monoclinic HfZrO4 (001) [ferroelectric hafnia (100)] grown on cubic KZnF3 (100)
functional: ML-r2SCAN+rVV10 with HSE06 band edges
valence band offset Ev(HfZrO4) − Ev(KZnF3): 0.8 eV

Ba2Zn [R-3m]
functional: ML-PBEsol + spin-orbit coupling
room-temperature resistivity: 70 μΩ·cm

ZnSe (110)–Rh2Ge interface
functional: ML-DFT (r2SCAN)
γ_int: 1.2 J m-2

Cu3TeS3F [R3m], vacant Cu site
functional: ML-r2SCAN with HSE06 band edges
remark: further charges may be stable
E(-/0) - E_VBM: 0.1 eV

Rh(001) on NiGe(210) (MnP structure)
functional: ML-r2SCAN+rVV10
remark: this method failed a lab check
ideal work of separation (W_sep): 3.8 J m-2

single-layer h-BN in contact with RhTe2
functional: ML-r2SCAN+rVV10
unrelaxed W_sep: 0.3 J m-2

Pm-3m TbMg(110) on Pnma BaBr2(100)
functional: ML-r2SCAN+rVV10 with HSE06 band edges
remark: this method failed a lab check; 4f levels left out
electron barrier height: 1.0 eV

AuSBr [Pca2_1], (214) surface plane
functional: ML-r2SCAN+rVV10
surface energy per unit area: 0.2 J m-2

MgWO4 (−111)/Cr (110) interface
functional: ML-r2SCAN+rVV10 with HSE06 band edges
electron barrier height: 0.7 eV

ZnK2 [P6_3/mmc], (10-10) surface plane
functional: ML-r2SCAN+rVV10
work function φ: 2.2 eV

Sr4GeAs4 [P4_2/nmc], vacant As site
functional: ML-r2SCAN+rVV10 with HSE06 band edges
remark: further charges may be stable
E(0/+) - E_VBM: 0.8 eV

antifluorite Li2O (111) on CsCl-type PrCd (111)
functional: ML-r2SCAN+rVV10
remark: this method failed a lab check
separation work: 0.9 J m-2

AlSn2O4(AsO4) [I-4]
functional: ML-DFT (r2SCAN)
bulk modulus K: 148 GPa

B4AsP3 [Pmn2_1], P-on-B antisite defect
functional: ML-r2SCAN with HSE06 band edges
remark: further charges may be stable
E(0/+) - E_VBM: 1.2 eV

AlP/AlAs0.5P0.5 on GaAs(001)
functional: ML-HSE06 + spin-orbit coupling
remark: this method failed a lab check
conduction band offset Ec(AlAs0.5P0.5) − Ec(AlP): 0.2 eV

Ac2MgHfTe6 [P21/c]
functional: ML-r2SCAN+rVV10
estimated VBM–CBM gap: 1.0 eV

RbLaSe2 [R-3m], (10-14) surface plane
functional: ML-DFT (r2SCAN)
surface energy per unit area: 0.3 J m-2

KTlRe2O8 [P1]
functional: ML-DFT (r2SCAN)
static dielectric constant ε0: 8

In0.5Ga0.5As0.0625Sb0.9375/In0.4375Al0.5Ga0.0625Sb on In0.75Al0.25As(001)
functional: ML-HSE06 + spin-orbit coupling
remark: this method failed a lab check
conduction band offset Ec(In0.4375Al0.5Ga0.0625Sb) − Ec(In0.5Ga0.5As0.0625Sb0.9375): 0.4 eV

Th2Se5 [Pbcn], Se-site H
functional: ML-DD-RSH-CAM
remark: further charges may be stable
E(-/0) - E_VBM: 0.2 eV

C12H12CdN12 [P-1]
functional: ML-hybrid DFT (HSE06)
estimated VBM–CBM gap: 4.4 eV

GaAs/Al0.375Ga0.625P0.6875Sb0.3125 on Ge(110)
functional: ML-HSE06 + spin-orbit coupling
remark: this method failed a lab check
conduction band offset Ec(Al0.375Ga0.625P0.6875Sb0.3125) − Ec(GaAs): 0.2 eV

tetragonal MoO2 (101) on cubic SiC2N4 (110)
functional: ML-r2SCAN+rVV10
remark: this method failed a lab check
separation work: 0.8 J m-2

BaSc6Ti6Nb3In5 [I4/mmm]
functional: ML-DFT (r2SCAN)
estimated VBM–CBM gap: 0.0 eV